Approximate values from a learned model for known or invented materials (not first-principles results).

According to ML-r²SCAN+rVV10, quasi-harmonic to first order, Sn3Te4Se2 (I4/mmm) has a mean linear thermal expansion at 300 K by r2SCAN of 17.9 10⁻⁶/K.